Estimated by a model fitted to DFT

According to surrogate HSE06, the nearest-neighbour pair of an interstitial Cu atom and one C atom in place of a host O atom in ferroelectric orthorhombic HfO2 has a binding energy (positive if they attract) (between neutral defects) of 3.5 eV. At the surrogate HSE06 level, Zn on the Ge sublattice immediately neighbouring one Si atom in an interstitial position in zinc-blende SiGe in F-43m (an ordered alloy) shows a binding energy (attraction positive) for Zn_Ge(-2) + Si_i(+2) + h⁺ → Zn_Ge–Si_i(+1) of 2.18 eV. According to estimated HSE06, In on the Zr site paired with interstitial C in zircon, ZrSiO4 has an equilibrium binding energy at mid-gap of 0.77 eV. At the estimated HSE06 level, the nearest-neighbour pair of interstitial H and Ag substituting for C in cubic diamond (C) shows a Fermi-level-dependent binding energy at the conduction band's bottom of 0.58 eV. According to ML-estimated HSE06, substitutional Cl on the O site adjacent to Fe on the Zr sublattice in monoclinic ZrO2 has a binding energy of the complex formed via Cl_O(+1) + Fe_Zr(+1) → Cl_O–Fe_Zr(+2) of 0.61 eV. According to ML-predicted HSE06, substitutional Mn on the Ga sublattice next to a S_As substitution in zinc-blende GaAs in F-43m has a complex binding energy with E_F at the valence band's top of 0.25 eV. According to surrogate HSE06, the nearest-neighbour pair of Ni at an interstitial site and Si substituting for O in β-Ga2O3 (remark: shallow levels aren't counted) has a -1/-2 ionization level above the VBM of 3.98 eV. At the ML-estimated HSE06 level, the Hf_Y-Be_i complex in cubic Y2O3 shows a pair binding energy at total charge -1 of 0.37 eV.